GaP (110) [F4̄3m]/ScAs (100) [Fm3̄m]
functional: ML-r2SCAN+rVV10
remark: this method failed a lab check
work of interfacial separation: 0.72 J m⁻²

AgCo2InTe6 (space group P21/c)
functional: ML-r2SCAN+rVV10
formation enthalpy: -0.15 eV per atom

InTe₂Ir₂AuO₁₂ (space group P1̄, no. 2)
functional: ML-DFT-r2SCAN
remark: without LO-TO splitting
highest Γ-point phonon frequency: 738 cm-1

LaYO2(O2) (space group P21/m)
functional: ML-DFT-r2SCAN
average linear thermal expansion coefficient at room temperature: 8.1 ppm/K

monolayer BiOBr on NiAl(110)
functional: ML-r2SCAN+rVV10 with HSE06 band edges
remark: this method failed a lab check
electron Schottky barrier: -0.13 eV

Hf4TaZn3 (space group C2)
functional: ML-DFT-r2SCAN
predicted band gap E_g: 0.00 eV

AuY₈CN₄ (space group P3̄m1, no. 164), (011̄4) slab
functional: an ML model of the study of adsorption in HSE06+D4 (starting from r2SCAN's structures)
HSE06-D4 adsorption energy of H₂O: -1.17 eV

Ca₃Eu₅ (space group P6₃/mcm, no. 193), (0001) slab
functional: ML-DFT-r2SCAN
surface energy: 0.49 J m⁻²

amorphous Ti76Cu24 oxide
functional: ML-r2SCAN with HSE06's shift
remark: a learned potential made the glass; this method failed a lab check
predicted E_g (Tauc): 3.79 eV

W₂RhO₆ (space group P3̄1m, no. 162), (101̄0) slab
functional: ML-DFT-r2SCAN
surface energy: 1.16 J m⁻²

ScGa in contact with CdSe (0001)
functional: ML-DFT-r2SCAN
interfacial energy γ: -1.26 J m⁻²

Y₅BS₄ (space group I4/m, no. 87), (001) slab
functional: ML-DFT-r2SCAN
work function φ: 2.56 eV

bilayer CrO2Cl2
functional: ML-r2SCAN+rVV10
remark: this method failed a lab check
interlayer separation energy: 0.186 J m⁻²

Al alloyed with F (T = 900 K)
functional: ML-DFT-r2SCAN
segregation free energy at grain boundaries (ΔF_seg): -0.72 eV

CeRbTeS (space group R3m, no. 160), V_S⁰ center, S-rich conditions
functional: ML-DFT-r2SCAN
defect formation enthalpy ΔH_f: 5.26 eV

ordered Sr₁.₅Ca₁.₅FeMoO₇ (space group C2, no. 5)
functional: ML-r2SCAN+U+rVV10
formation enthalpy: -2.69 eV per atom

WZr₂O₆ (space group P3̄1m, no. 162)
functional: ML-r2SCAN+U+rVV10
shear modulus: 106 GPa

RbErS₂ (101̄4) [R3̄m]/BeSe (110) [F4̄3m] heterojunction
functional: ML-r2SCAN+rVV10 with HSE06 band edges
remark: 4f levels left out
ΔE_v (RbErS₂ relative to BeSe): -0.03 eV

a-(SiO₂)₀.₇₂₆(Al₂O₃)₀.₂₄₂(Sc₂O₃)₀.₀₃₂
functional: ML-DFT-r2SCAN
remark: a learned potential made the glass
predicted band gap including tail states: 4.45 eV

P4/nmm LaOCl(001) on P4/nmm BaHBr(001)
functional: ML-r2SCAN+rVV10 with HSE06 band edges
ΔE_v (LaOCl relative to BaHBr): -1.68 eV

ordered MgScTiIn₀.₄Ga₀.₆O₆ (space group R3, no. 146), V_O⁰ center, O-rich conditions
functional: ML-DFT-r2SCAN
defect formation enthalpy ΔH_f: 4.86 eV

AgPd₇ (space group Fm3̄m, no. 225)
functional: ML-DFT-r2SCAN
formation enthalpy: -0.02 eV per atom

amorphous Ti49La27Ta24 oxide
functional: ML-DFT-r2SCAN
remark: a learned potential made the glass
static dielectric constant ε_0: 25.2

crystalline Hf₃MnC₄–amorphous ZrO₂ interface, with 4.5 O/nm² at the interface
functional: ML-DFT-r2SCAN
remark: a learned potential made the glass; this method failed a lab check
eWF: 3.59 eV

Au₂InO₆ (space group P1̄, no. 2)
functional: ML-r2SCAN+U and HSE06
static k value: 10.8

ordered BeSe₀.₅Te₀.₅ (space group R3m, no. 160)
functional: ML-r2SCAN, averaged at 300 K, over all directions
average effective mass of holes: 0.45 m₀

V₂Ca₂O₇ (space group Fd3̄m, no. 227), (100) slab
functional: ML-DFT-r2SCAN
E_vac − E_VBM: 5.82 eV

Ni(001) on LiYF4(112) (scheelite structure)
functional: ML-r2SCAN+rVV10 with HSE06 band edges
electron Schottky barrier: 4.06 eV

V₃Ge (111) [Pm3̄n]/TbPO₄ (100) [I4₁/amd]
functional: ML-r2SCAN+rVV10
remark: this method failed a lab check
work of interfacial separation: 1.41 J m⁻²

Be₂Fe (space group R3̄m, no. 166), Beᵢ migration, path: the easiest
functional: ML-r2SCAN on a learned potential's paths
E_mig: 0.46 eV

a-(SiO₂)₀.₄₂(TiO₂)₀.₃₅(HfO₂)₀.₂₃
functional: ML-r2SCAN+rVV10
remark: a learned potential made the glass
per-atom formation energy: -3.23 eV per atom

PaScBa₂O₆ (space group Fm3̄m, no. 225), Pa vacancy (V_Pa) diffusion, ion charge: 3, path: the easiest
functional: ML-r2SCAN on a learned potential's paths
E_mig: 3.76 eV